# Learned estimates of DFT results for known or invented materials (not first-principles results)

C₁₀H₁₆BaO₁₄ [P2/m] was studied in ML-HSE, where its estimated E_gap equals 5.27 eV.
Cs3K2AuSb2 [R-3m] was studied in ML-G0W0 with spin-orbit coupling, where its estimated E_gap equals 1.81 eV.
KNpF₆ [Fm-3m] was studied in ML-HSE, where its estimated E_gap equals 3.56 eV.
Within ML-HSE, Li₆Mg₃N₄ [P3m1] is found to have an estimated E_gap of 2.47 eV.
Ge₃TePb₄Se₈ [Pm] was studied in ML-HSE06+D3, where its estimated E_gap equals 1.03 eV.
Within ML-HSE, ordered ZnSiSb₀.₃₇₅As₁.₅P₀.₁₂₅ [C2] is found to have an estimated E_gap of 1.55 eV.
MgAlSnNOF₉ [C2] was studied in ML-GW (G0W0 from r2SCAN), where its estimated E_gap equals 6.38 eV.
Within ML-HSE, Ni₃RuPd [Fmmm] is found to have an estimated E_gap of 0.00 eV.
Within ML-G0W0 with spin-orbit coupling, Ca19V2Te12P8 [Fdd2] is found to have an estimated E_gap of 1.48 eV.
Within ML-HSE, Rb₃BiV₂O₈ [P-3m1] is found to have an estimated E_gap of 4.51 eV.
Within ML-HSE, Li₂BaP₂O₇ [C2/c] is found to have an estimated E_gap of 7.35 eV.
Within ML-HSE, Mg₆Hf₉P₁₆ [P2] is found to have an estimated E_gap of 0.00 eV.
Within ML-HSE, Nb₃Ga₂Bi₅ [I-43m] is found to have an estimated E_gap of 0.36 eV.
Gd₂VO₄(PO₄) [I-4m2] was studied in ML-HSE, where its estimated E_gap equals 4.82 eV.
CuTi₄S₈ [F-43m] was studied in ML-HSE, where its estimated E_gap equals 0.00 eV.
Within ML-G0W0 with spin-orbit coupling, Ca₂MnTe₃ [Cmc2₁] is found to have an estimated E_gap of 3.49 eV.
Within ML-DD-r2SCANH with spin-orbit coupling, Y₇AuAl₈Te₁₆ [P-6m2] is found to have an estimated E_gap of 0.77 eV.
Within ML-HSE, CaCdSe₂ [P4/nmm] is found to have an estimated E_gap of 1.85 eV.
CsGeSb [Pba2] was studied in ML-HSE, where its estimated E_gap equals 1.61 eV.
Within ML-HSE, Ac₈Se₃S₃O₄F₄ [P-3m1] is found to have an estimated E_gap of 3.23 eV.
Within ML-GW (G0W0 from r2SCAN), Th₃N₄ [I-42d] is found to have an estimated E_gap of 2.57 eV.
Ba₃UO₆ [P4₂mc] was studied in ML-HSE, where its estimated E_gap equals 4.08 eV.
Within ML-HSE, KSrHfTaN₄ [P4/nmm] is found to have an estimated E_gap of 1.87 eV.
Ba₄Nd₄Cu₄MnTi₃O₂₂ [P3] was studied in ML-HSE (remark: 4f levels left out), where its estimated E_gap equals 2.58 eV.